Compound & Space group & Method & Offset of the lowest direct gap above the band gap computed with DD-r²SCANH [eV] \\
\hline
scandium(III) telluride (Sc$_2$Te$_3$) & Immm & ML-DD-r2SCANH with spin-orbit coupling & 0.515 \\